# Properties predicted by machine learning for materials that may not exist (not simulated directly)

Task: estimate the ML-HSE06 result for a Zr atom occupying a La lattice site in hexagonal LaO₃Sc (P6₃cm) (remark: further charges may be stable).
Answer: trap level Et − Ev (0/+) 4.35 eV

Task: estimate the ML-r2SCAN+rVV10 result for monoclinic MnNa₂Te₆Zr₂ (P2₁).
Answer: CBM effective mass 0.98 m0

Q: What does ML-r2SCAN+rVV10 with HSE06 band edges give for the ZrSiTe–1L BiOCl interface (remark: this method failed a lab check)?
A: The Schottky barrier to the conduction band is 0.21 eV.

Q: What does ML-r2SCAN+rVV10 give for Cs2PdAs4Se8 (Pc)?
A: The shear modulus is 7.5 GPa.

Q: What does ML-r2SCAN give for a (21̄1̄6) slab of rhombohedral NiRh₃V₂ (R3)?
A: The surface energy per unit area is 2.49 J/m².

Q: What does ML-r2SCAN+rVV10 give for bilayer TeOBr₂ (remark: this method failed a lab check)?
A: The energy per unit area required to separate the layers is 0.230 J/m².

Q: What does ML-r2SCAN give for the (103) surface of Pd2Au3Zn (P4/mmm)?
A: The work function φ is 5.04 eV.

Q: What does ML-r2SCAN give for RaB4O6F2 (P21/c)?
A: The bulk modulus B0 is 44.2 GPa.

Task: estimate the ML-r2SCAN+rVV10 with HSE06 band edges result for Ga on P's site in GaP (P63mc) (in the growth that favours it most) (remark: further charges may be stable).
Answer: defect formation energy with EF halfway between the VBM and CBM 1.50 eV

Task: estimate the ML-HSE06 + spin-orbit coupling result for the In₀.₁₈₇₅Ga₀.₈₁₂₅As₀.₃₇₅P₀.₆₂₅/Al₀.₅In₀.₅As heterojunction, pseudomorphic on GaAs(001) (remark: this method failed a lab check).
Answer: barrier height for holes going from In₀.₁₈₇₅Ga₀.₈₁₂₅As₀.₃₇₅P₀.₆₂₅ to In₀.₅Al₀.₅As -0.13 eV

Task: estimate the ML-r2SCAN+rVV10 result for AgBHfS4 (P2/m).
Answer: predicted energy band gap 0.76 eV

Q: What does ML-r2SCAN give for monoclinic C₅Nb₆ (C2/m)?
A: The unscreened plasma frequency is 3.84 eV.